# Properties predicted by machine learning (not first-principles results)

ML-r²SCAN+rVV10 gives ZrC (100)/1L-HfS$_{2}$ an ideal work of separation (unrelaxed) of 0.76 J m-2.

ML-r2SCAN meta-GGA gives glassy 73TiO$_{2}$–27WO$_{3}$ (mol%) (remark: a learned potential made the glass) a static relative permittivity ε$_{r}$ of 22.7.